Estimates, from a fitted model

# ML-estimated melting point T_m [kelvin]; ML-estimated bulk modulus [GPa]
In0.864Ga0.096S: 1062, 39
GeYb: 1538, 70
Rb9Bi4Cl21: 792, 14
Tl2Sn(AsO3)2: 891, 40
InO: 1596, 90
K0.5Cs0.5Cl: 924, 17
CuCa2Se3I: 1180, 37
Cs2SBr6: 811, 13
Al5Eu2LiS8Te2: 1430, 42
HfBr4: 685, 12
PbNi3: 1264, 140
MgW2N2O12: 797, 43
K3BiBr6: 771, 13
TbCs3I6: 992, 10
HfVSn: 1847, 120
Dy26Al9Ir8 [P4/mbm]: 1419, 75
Li2Y: 687, 22
Si0.15Ge0.85: 1024, 78
NdAsS4: 1182, 42
Nd0.81Y0.19: 1240, 34
Ca3Pt: 1192, 36
Al2Te2Mg2Se3: 1358, 38
SrGaGeN3: 1709, 140
Tl3PO4 [P63]: 826, 20